Q: What does ML-r2SCAN + spin-orbit coupling give for tetragonal BaZn₂Ge₂O₇ (space group I4̄2d, no. 122)?
A: The r2SCAN band gap with spin-orbit coupling is 3.40 eV.

Task: estimate the ML-r2SCAN result for orthorhombic La₂YRu (space group Pnma, no. 62).
Answer: Im ε_inter at ħω = 2 eV 21.2